Surrogate-model predictions

[ML-predicted HSE06] wurtzite AlN (P63mc), Mn_Al-Y_Al pair (remark: shallow levels aren't counted): transition level for 0/-1 relative to the VBM = 2.44 eV
[ML-estimated HSE06] monoclinic HfO2, Be on Hf's site next to C on O's site (remark: shallow levels aren't counted): ε(+4/+2) above the valence band maximum = 2.25 eV
[ML-predicted HSE06] CuAu-type InGaAs2, Lu on Ga's site next to a vacancy of Ga, an ordered alloy (remark: shallow levels aren't counted): ε(-2/-3) referenced to the valence band edge = 0.61 eV
[ML-estimated HSE06] wurtzite GaN, Ga_i interstitial beside a Ge atom occupying a Ga site (remark: shallow levels aren't counted): +2/0 level relative to the VBM = 2.9 eV
[estimated HSE06] rutile GeO2, Y_Ge-Cu_i complex (remark: shallow levels aren't counted): +1/0 level, VBM-referenced = 2.18 eV
[surrogate HSE06] β-Si3N4, nearest-neighbour pair of the Re_Si substitutional defect and a vacant N site (remark: shallow levels aren't counted): -2/-3 level, VBM-referenced = 5.34 eV
[ML-predicted HSE06] HfZrO4 (Pc), interstitial Cr adjacent to substitutional Zn on the Hf site, an ordered alloy (remark: shallow levels aren't counted): transition level above valence band (-1/-2) = 4.29 eV
[ML-estimated HSE06] InGaZnO4 (P2/m), nearest-neighbour configuration of interstitial F and Sr on the Ga sublattice, an ordered alloy (remark: shallow levels aren't counted): thermodynamic +1/0 level above the valence band = 0.31 eV
[surrogate HSE06] bixbyite Y2O3, Ba_Y substitutional defect next to Fe at a site normally held by Y (remark: shallow levels aren't counted): transition level above valence band (+1/0) = 0.83 eV
[ML-predicted HSE06] 4H-SiC, 1NN complex of a single K atom replacing C with a single Ni interstitial (remark: shallow levels aren't counted): transition level above valence band (-1/-2) = 2.27 eV
[ML-HSE06] theta-Al2O3, 1NN complex of C occupying one Al site with Ga substituting for O (remark: shallow levels aren't counted): +6/+4 level, VBM-referenced = 0.54 eV
[surrogate HSE06] wurtzite ZnO, Se_O-V_O complex (remark: shallow levels aren't counted): location of ε(+2/0) above the valence band edge = 1.63 eV